Machine-learning estimates, not calculations

Q: What does ML-DFT-HSE06 give for a N–Ag defect pair (NO–AgZr) in monoclinic ZrO₂ (remark: shallow levels aren't counted)?
A: The (2+/+) CTL above the VBM is 1.64 eV.

Q: What does ML-estimated DFT-HSE06 give for a pair made of substitutional As on the O site and substitutional B on the Zn site in InGaZnO4 (indium gallium zinc oxide) in P2/m, #10 (ordered alloy) (remark: shallow levels aren't counted)?
A: The (2+/+) CTL above the VBM is 1.52 eV.

Task: estimate the ML-DFT-HSE06 result for a vanadium interstitial defect neighboring a substitutional Ge impurity at the Ga site in alpha-GaN (remark: shallow levels aren't counted).
Answer: (2+/+) CTL above the VBM 2.36 eV

Q: What does ML-estimated DFT-HSE06 give for a Te–Sn defect pair (TeO–SnIn) in bixbyite In₂O₃ (remark: shallow levels aren't counted)?
A: The (3+/+) CTL above the VBM is 0.91 eV.

Task: estimate the ML-predicted DFT-HSE06 result for a Sr–Ga defect pair (SrSi–GaSi) in α-quartz SiO₂ in P3₂21, No. 154 (remark: shallow levels aren't counted).
Answer: (+/0) CTL above the VBM 1.25 eV

Task: estimate the ML-DFT-HSE06 result for Cl on C's site next to interstitial Co in 4H-SiC in P63mc (remark: shallow levels aren't counted).
Answer: (4+/3+) CTL above the VBM 0.78 eV

Task: estimate the ML-predicted DFT-HSE06 result for Mg on In's site next to Ti on In's site in zinc-blende InP in F-43m (remark: shallow levels aren't counted).
Answer: (0/-) CTL above the VBM 1.31 eV

Q: What does estimated DFT-HSE06 give for Cl on N's site next to Sb on Al's site in wurtzite AlN in P63mc (remark: shallow levels aren't counted)?
A: The (+/0) CTL above the VBM is 4.14 eV.

Task: estimate the ML-DFT-HSE06 result for a N–Cl defect pair (NO–ClO) in cuprite Cu₂O (remark: shallow levels aren't counted).
Answer: (+/0) CTL above the VBM 0.26 eV

Task: estimate the ML-DFT-HSE06 result for interstitial Cl next to interstitial Fe in diamond cubic Si in Fd-3m (remark: shallow levels aren't counted).
Answer: (+/0) CTL above the VBM 0.98 eV

Q: What does surrogate DFT-HSE06 give for a Co–Zr defect pair (Coᵢ–Zr_Al) in theta-Al₂O₃ (remark: shallow levels aren't counted)?
A: The (+/0) CTL above the VBM is 4.88 eV.

Q: What does estimated DFT-HSE06 give for an In–Ag defect pair (InHf–AgHf) in m-HfO₂ (remark: shallow levels aren't counted)?
A: The (3-/4-) CTL above the VBM is 2.33 eV.

Task: estimate the surrogate DFT-HSE06 result for a W–Ca defect pair (WAl–CaLa) in rhombohedral LaAlO₃ in R3̄c, No. 167 (remark: shallow levels aren't counted).
Answer: (-/2-) CTL above the VBM 5.17 eV

Q: What does estimated DFT-HSE06 give for a Cl–O defect pair (Clᵢ–O_P) in zinc-blende GaP in F4̄3m, No. 216 (remark: shallow levels aren't counted)?
A: The (2+/0) CTL above the VBM is 0.4 eV.

Task: estimate the ML-DFT-HSE06 result for Ti on C's site next to interstitial O in C in Fd-3m (remark: shallow levels aren't counted).
Answer: (0/2-) CTL above the VBM 3.81 eV

Q: What does surrogate DFT-HSE06 give for a vacancy–C defect pair (VO–CSn) in alpha-SnO in P4/nmm, No. 129 (remark: shallow levels aren't counted)?
A: The (+/0) CTL above the VBM is 0.47 eV.